# Predictions of a model fitted to DFT for real and hypothetical materials (not first-principles results)

formula, theory, remark, estimated Tauc gap [eV]
W₀.₀₅Te₀.₈Se₀.₁₅ glass, ML-r2SCAN with HSE06's shift, a learned potential made the glass; this method failed a lab check, 0.6
amorphous Si82Bi18 oxide, ML-r2SCAN with HSE06's shift, a learned potential made the glass; this method failed a lab check, 5.0
Ga₀.₁Te₀.₃₈S₀.₅₂ glass, ML-r2SCAN with HSE06's shift, a learned potential made the glass; this method failed a lab check, 0.7
amorphous Hf₂₄.₂Al₇.₃Zr₃.₁O₆₅.₅, ML-r2SCAN with HSE06's shift, a learned potential made the glass; this method failed a lab check, 5.5